## SrSiP2 (space group P2_12_12_1, no. 19)
ML-r2SCAN results
largest clamped film e31f: 0.77 C/m²

## Rh2Ni3AlSi4 (space group P-4m2, no. 115)
ML-r2SCAN results
reflectance (dip in reflectance): 42.2 %